* Tl$_2$U$_3$O$_{20}$I$_4$ [P$\bar{1}$, triclinic]: ML-r²SCAN shifted to the HSE06 gap + SOC 589 nm refractive index 2.04
* cesium hexafluorotitanate (Cs$_2$TiF$_6$) [P6$_3$mc, hexagonal]: ML-r2SCAN hole Fröhlich coupling constant 24.9
* SnAl$_4$Mg$_5$ [P4/mmm, tetragonal]: ML-r2SCAN interband ε$_2$ averaged over 800–2500 nm 34.0
* CdMgSi$_2$As$_4$ [I$\bar{4}$, tetragonal]: ML-r2SCAN highest long-wavelength LO phonon frequency ω$_{LO}$ 409 1/cm
* ZrCaTeO$_6$ [P312, trigonal]: ML-r2SCAN ε$_{ionic}$ 8.6
* W$_2$Pd$_{12}$FeMn [P4/mmm, tetragonal]: ML-r2SCAN 700–1350 nm absorption cross section per volume of a sphere in water in the small-particle limit 2.61 μm²/μm³
* PtSn$_3$Se$_2$ [Immm, orthorhombic]: ML-r²SCAN+rVV10 interconnect figure of merit ρλ 25.8 ×10⁻¹⁶ Ω m²
* In$_{12}$Tm [I4/mmm, tetragonal]: ML-r2SCAN optical reflectivity R at 633 nm 83.8 %